Ca [Im-3m], silicon dissolved at low concentration / ML-r2SCAN / solution enthalpy referenced to the pure solute element: -0.38 eV
In solute in Cu at 450 K / ML-r2SCAN / free energy of grain boundary segregation: -0.57 eV